Estimates, from a fitted model

# ML-estimated relative permittivity; ML-estimated Debye temperature [K]; ML-estimated average atomic volume [Å³]; ML-estimated fundamental gap [eV]
PtAl₂Cl₈ 3.72 164 26.6 2.9
Y₀.₈₉Eu₀.₁₁NbO₄ 18.3 462 12.35 4.7
Ba₂YNbBi₀.₀₀₀₉Ce₀.₀₁₇₁O₆.₀₃₆ 44.7 455 15.04 3.8
TiTlFeO₄ 22.1 314 14.96 2.1
NbTbSr₂O₆ 28.9 442 14.19 3.8
Hg₄Cd₁₁Se₁₂S₃ 12.2 173 27.5 1.1
CoSeMoO6 10.9 329 12.98 2.8
IrZnBa₃O₆ 15.2 293 15.51 0.8